Machine-learning estimates, not calculations

Formula, Method, Remark, Work of separation [J m⁻²]
Pm-3m FeRh(110) on F-43m CdS(110), ML-predicted r2SCAN+rVV10, this method failed a lab check: work of separation, 1.57
hexagonal close-packed Lu(101̄0) grown on cubic VH₂(111), ML-predicted r2SCAN+rVV10, -, 2.48
face-centered cubic Au(100) grown on orthorhombic Sr₂Sn(100), ML-predicted r2SCAN+rVV10, this method failed a lab check: work of separation, 1.95
tetragonal TaO₂(101) grown on cubic Fe(110), ML-predicted r2SCAN+rVV10, -, 2.99
tetragonal Y₂BiO₂(001) grown on cubic KCl(100), ML-predicted r2SCAN+rVV10, this method failed a lab check: work of separation, 0.31
Fm-3m CaF2(111) on Pnma SrCaSn(001), ML-predicted r2SCAN+rVV10, -, 0.46
Ba(110)/La-terminated X1 oxyorthosilicate-structured La₂SiO₅(010), ML-predicted r2SCAN+rVV10, this method failed a lab check: a work of adhesion's change between two substrates, 0.78
monoclinic Ga₄GeO₈(201̄) grown on cubic Li₂Te(111), ML-predicted r2SCAN+rVV10, -, 0.59
Pnnm PtGe2(010) on Pnma Ni2Ge(101), ML-predicted r2SCAN+rVV10, -, 2.47
body-centered cubic Nb(110) grown on cubic BaMoO₃(100), ML-predicted r2SCAN+rVV10, -, 3.54
hexagonal YCu₅(112̄1) grown on monoclinic In₂Ge₂O₇(110), ML-predicted r2SCAN+rVV10, this method failed a lab check: work of separation, 2.11
monoclinic CuAl(112̄) grown on monoclinic ZrS₃(001), ML-predicted r2SCAN+rVV10, this method failed a lab check: work of separation, 1.02
TaN(101̄0) [P6̄2m] grown on tetragonal TaO₂(100), ML-predicted r2SCAN+rVV10, -, 4.09
P-3m1 MgO2H2(0001) on Fm-3m SnTe(100), ML-predicted r2SCAN+rVV10, -, 0.23
orthorhombic ScSi(010) grown on rhombohedral Sb₂TeSe₂(0001), ML-predicted r2SCAN+rVV10, this method failed a lab check: work of separation, 1.04
cubic HfW₂(100) grown on antifluorite Rh₂P(110), ML-predicted r2SCAN+rVV10, -, 4.64
Fm-3m Co(100) on P-4m2 CdZnTe2(100) [zincblende (110)], ML-predicted r2SCAN+rVV10, this method failed a lab check: work of separation, 1.55
trigonal Er₂O₂Se(0001) grown on cubic KBr(100), ML-predicted r2SCAN+rVV10, -, 0.28
I-43m Pd16S7(110) on Pm-3m TiRu(110), ML-predicted r2SCAN+rVV10, -, 3.92
cubic MgTe₂(100) grown on m-LaVO₄(001), ML-predicted r2SCAN+rVV10, -, 0.65
trigonal ZrTe₂(0001) grown on monoclinic TaSb₂(101̄), ML-predicted r2SCAN+rVV10, -, 0.33
CrSi2-type NbGe₂(101̄0) grown on tetragonal CuInSe₂(110), ML-predicted r2SCAN+rVV10, this method failed a lab check: work of separation, 1.38
Cmcm TiSi2(001) on Pnma IrGe(001), ML-predicted r2SCAN+rVV10, -, 2.81
cubic ZrN(100) grown on rhombohedral Th₃N₄(0001), ML-predicted r2SCAN+rVV10, this method failed a lab check: work of separation, 1.93